Surrogate-model predictions

Q: What does ML-predicted r²SCAN+rVV10 give for Fm-3m Cu(110) on Pnnm InS(100) (remark: this method failed a lab check: work of separation)?
A: The work of separation is 1.4 J/m².

Q: What does ML-predicted r²SCAN+rVV10 give for the trigonal HfTe₂(0001)/zinc-blende BeTe(111)A interface (remark: this method failed a lab check: work of separation)?
A: The work of separation is 0.4 J/m².

Q: What does ML-predicted r²SCAN+rVV10 give for the cubic LuPd(110)/trigonal SrSb₂O₆(101̄1) interface (remark: this method failed a lab check: work of separation)?
A: The work of separation is 3.3 J/m².

Task: estimate the ML-predicted r²SCAN+rVV10 result for Al(111) deposited on C(111) (diamond type) (remark: this method failed its lab check).
Answer: work of separation 0.8 J/m²